Compound & Symmetry & Case & Method & Remark & Result \\
\hline
Nb$_{3}$Mo$_{7}$ & C2/m, monoclinic & - & ML-r2SCAN & - & ω$_{p}$ 7.16 eV \\
In3Ga27Rh2O48 & P1 & - & ML-r2SCAN & - & ΔH$_{f}$ -1.97 eV/atom \\
Zn$_{4}$Ca$_{3}$Cd$_{2}$Se$_{9}$ & P1, triclinic & (01-1) face & ML-r2SCAN+rVV10 & - & γ$_{surf}$ 0.54 J m⁻² \\
Ga(010) on MgWO4(010) (wolframite structure) & - & - & ML-r2SCAN+rVV10 & this method failed a lab check & reversible work per unit area to separate the interface into two free surfaces 0.47 J m⁻² \\
glassy Ge$_{38}$Sb$_{19}$Se$_{18}$S$_{25}$ & - & - & ML-r2SCAN+rVV10 & a learned potential made the glass & tensile modulus 32.3 GPa \\
Sb$_{2}$Se$_{3}$(100) (Pnma)/PbTiO$_{3}$(100) (Pm-3m) interface & - & - & ML-r2SCAN+rVV10 with HSE06 band edges & - & E$_{v}$(film) - E$_{v}$(substrate) 0.61 eV \\
Fe(100) contact to 1L-GeSe & - & - & ML-r2SCAN+rVV10 with HSE06 band edges & this method failed a lab check & Φ$_{Bn}$ 0.92 eV \\
Ag$_{2}$OsBr$_{4}$F$_{2}$ & C2/m, monoclinic & - & ML-r2SCAN+rVV10 & - & estimated E$_{g}$ 0.70 eV \\
Al$_{0.375}$Ga$_{0.625}$P$_{0.5}$Sb$_{0.5}$/Zn$_{0.8125}$Mg$_{0.1875}$S$_{0.875}$Te$_{0.125}$ interface on a (001) In$_{0.4375}$Al$_{0.5625}$P substrate & - & - & ML-HSE06 + SOC & this method failed a lab check & E$_{v}$(first layer) - E$_{v}$(second layer) 1.39 eV \\
Ti$_{9}$C$_{6}$Tl$_{2}$ & P-31m, trigonal & - & ML-r2SCAN & - & shear modulus 94 GPa \\
glassy Li$_{65}$N$_{16}$H$_{19}$ (mass density 2.380 g cm⁻³) & - & - & ML-r2SCAN & a learned potential made the glass & static relative permittivity 11.4 \\
Mg2P2Se6 & R-3 & Cl on Se's site & ML-DD-RSH-CAM & further charges may be stable & (+1/0) thermodynamic transition level above the valence band edge 1.36 eV \\
Al$_{4}$SnS$_{7}$ & Pc, monoclinic & In$_{Sn}$, in the growth environment that most promotes this defect & ML-r2SCAN+rVV10 with HSE06 band edges & further charges may be stable & midgap formation energy 0.49 eV \\
gallium(II) sulfide (GaS) & P2/m, monoclinic & (10-1) face, from the bulk band edges & ML-r2SCAN & - & E$_{vac}$ − E$_{VBM}$ 5.87 eV \\
Ca$_{2}$Sc$_{2}$Ge$_{2}$O & I4/mmm, tetragonal & - & ML-r2SCAN & without LO-TO splitting & ω$_{max}$(Γ) 410 cm-1 \\
TiN(001) on a ZrSiO$_{4}$(101) substrate & - & - & ML-r2SCAN+rVV10 with HSE06 band edges & - & Φ$_{Bn}$ 2.11 eV \\